# Approximate values from a learned model for possibly hypothetical materials (not first-principles results)

With ML-HSE, we obtain for orthorhombic KEr2BS4 (Cmcm) a n_max − n_min of 0.354.
Calculations on trigonal Cs3Mo3AsO13 (P-3) with ML-r²SCAN yield an estimated volume deformation potential of the minimum direct band gap of -0.17 eV.
With ML-r²SCAN+rVV10 and r²SCAN, we obtain for KNa3Cu2As2 (Pm) a single-crystal elastic constant C12 of 14 GPa.
With ML-HSE, we obtain for trigonal Fe2H3Br (P-3m1) an αe of 9.8 Å³ per formula unit.
With ML-r²SCAN, we obtain for Ba4NdAu3O12 (C2/m) a longitudinal speed of sound of 4.24 km/s.
Calculations on rhombohedral KTa(BO3)2 (R-3) with ML-r²SCAN yield a vibrational free energy F_vib at T = 1000 K of -165 meV/atom.
With ML-r²SCAN+rVV10, we obtain for orthorhombic Ta4Ni7Ir7Se2 (Immm) a ħω_p,min of 1.15 eV.
With ML-r²SCAN, we obtain for monoclinic Na4Mo2WO8 (P2) an optical reflectivity at photon energies below Eg of 0.132.
With ML-r²SCAN, we obtain for tetragonal K2Y5Cd3 (I4/mmm) a mass per unit volume of 4.26 g/cm^3.
Calculations on rhombohedral La5YGe4 (R3) with ML-r²SCAN yield a solar absorptance at zero transmittance of 50.9 %.
Calculations on tetragonal KLiPdF6 (P42nm) with ML-r²SCAN shifted to the HSE06 gap yield a birefringence Δn at 589 nm of 0.027.
Calculations on monoclinic Ra3Ti4Ta4O21 (C2/c) with ML-HSE yield an estimated minimum vertical gap between the valence and conduction bands of 4.05 eV.